ML-r²SCAN+rVV10 predicts that the V(100)–SnSe<sub>2</sub> monolayer interface has a work of adhesion W<sub>adh</sub> for rigid separation of 7.2 J/m².